formula	theory	Gibbs energy of GB segregation [eV]
F-doped hcp-Co at 850 K	ML-r2SCAN	-1.10
Br in Ta at 400 K	ML-r2SCAN	-1.58
Ca in the Al matrix (T = 500 K)	ML-r2SCAN	-1.11
Ca in the Ru matrix (T = 500 K)	ML-r2SCAN	-1.18